Estimates from a network trained on simulations

Al3B3MoN8 in R-3c, No. 167 by ML-r²SCAN -> formation energy from the elements -1.03 eV/atom
Zn3MoN4 in Pbca, No. 61 by ML-r²SCAN -> formation energy from the elements -0.31 eV/atom
ErSi4B18C in C2/m, No. 12 by ML-r²SCAN -> formation energy from the elements -0.19 eV/atom
Cs3SF in P4/mbm, No. 127 by ML-r2SCAN+rVV10 -> formation energy from the elements -1.91 eV/atom
Pd2In3 in R-3m, No. 166 by ML-r²SCAN -> formation energy from the elements -0.49 eV/atom
Ni6AlSi in Fm-3m by ML-r²SCAN -> formation energy from the elements -0.40 eV/atom
TlPt2Ru4 in Cccm, No. 66 by ML-r2SCAN+rVV10 -> formation energy from the elements 0.05 eV/atom
Mg4BeO5 in I-4 by ML-r²SCAN -> formation energy from the elements -2.85 eV/atom